Compound  Symmetry  Method  Formation energy [eV per atom]
Co5 Mn6 Zn1  Pma2, no. 28  ML-r2SCAN  -0.1
Al2 B2 Mg1  P-3m1, no. 164  ML-r2SCAN  0.0